Estimates for ideal, clean interfaces

Crystal, Functional, Remark, Result
Cu(001) on HfSi2(101) (C49 structure), ML-predicted r²SCAN+rVV10, "this method has passed no lab check, and failed one on pairs that react", ideal work of separation (W_sep) 2.96 J m-2
Mg(0001)–Pd2Si(0001) (Fe2P type) interface, ML-predicted r²SCAN+rVV10, "this method has passed no lab check, and failed one on pairs that react", ideal work of separation (W_sep) 2.42 J m-2
Sn(101) [I4_1/amd]/ZnCl2(010) [Pna2_1], ML-predicted r²SCAN+rVV10, this method failed a lab check: work of separation, separation work 0.47 J m-2
SrH2(100) [Pnma]/CaGeN2(110) [I-42d], ML-predicted r²SCAN+rVV10, -, separation work 1.3 J m-2
GeTe(100) [Fm-3m]/LaYO3(100) [Pnma], ML-predicted r²SCAN+rVV10, -, separation work 0.81 J m-2
Fm-3m ZrB12(110) on Fm-3m Co2MnSn(110), ML-predicted r²SCAN+rVV10, -, separation work 3.73 J m-2
PtS2(0001) [P-3m1]/CaSO4(100) [Cmcm], ML-predicted r²SCAN+rVV10, -, separation work 0.27 J m-2
FeAl3Si2(001) [Pbcn]/Ag(110) [Fm-3m], ML-predicted r²SCAN+rVV10, -, separation work 2.48 J m-2
Cu3Au(111) on VB(111) (CrB structure), ML-predicted r²SCAN+rVV10, "this method has passed no lab check, and failed one on pairs that react", ideal work of separation (W_sep) 3.27 J m-2
Fm-3m HfB12(100) on Pbcm TlF(100), ML-predicted r²SCAN+rVV10, this method failed a lab check: work of separation, separation work 0.62 J m-2
Ca(111) [Fm-3m]/Ta3B2(110) [P4/mbm], ML-predicted r²SCAN+rVV10, -, separation work 2.66 J m-2
Fd-3m YPt2(110) on Fm-3m Pt(110), ML-predicted r²SCAN+rVV10, -, separation work 4.61 J m-2
LaH2(111) [Fm-3m]/Zr3AlN(001) [Cmcm], ML-predicted r²SCAN+rVV10, -, separation work 1.64 J m-2
Ba2ZnN2(101) [I4/mmm]/SrF2(111) [Fm-3m], ML-predicted r²SCAN+rVV10, -, separation work 0.31 J m-2
Au(001)–CaO(001) (rock salt type) interface, ML-predicted r²SCAN+rVV10, this method failed a lab check: a work of adhesion's change between two substrates, ideal work of separation (W_sep) 0.91 J m-2
NaBiO3(0001) [R-3]/CaCO3(10-14) [R-3c], ML-predicted r²SCAN+rVV10, -, separation work 0.55 J m-2
CoSi(111) [P2_13]/Ta2N(0001) [P-31m], ML-predicted r²SCAN+rVV10, -, separation work 5.34 J m-2
F-43m CuCl(110) on I-42m Ag2ZnSnS4(001), ML-predicted r²SCAN+rVV10, -, separation work 0.29 J m-2
WSi2(101) [I4/mmm]/Mo2GaC(0001) [P6_3/mmc], ML-predicted r²SCAN+rVV10, -, separation work 4.79 J m-2
Al3Sc(111)–N-terminated MoN(11−20) (δ-MoN type) interface, ML-predicted r²SCAN+rVV10, "this method has passed no lab check, and failed one on pairs that react", ideal work of separation (W_sep) 2.5 J m-2
Pt3Si(10-1) [C2/m]/CaTiO3(001) [Pnma], ML-predicted r²SCAN+rVV10, this method failed a lab check: work of separation, separation work 1.59 J m-2
Ni3N(10-11) [P6_322]/LaZn(110) [Pm-3m], ML-predicted r²SCAN+rVV10, -, separation work 3.6 J m-2
P6/mmm SrPd5(0001) on Fm-3m LaBi(100), ML-predicted r²SCAN+rVV10, -, separation work 2.46 J m-2
Pnma TiSi(210) on P2/c ScNbO4(110), ML-predicted r²SCAN+rVV10, this method failed a lab check: work of separation, separation work 0.89 J m-2